1. trigonal Ga₃In₄Si₉B (P3̄m1), (011̄3) face: ML-DFT (r2SCAN) γ_surf 0.9 J m⁻²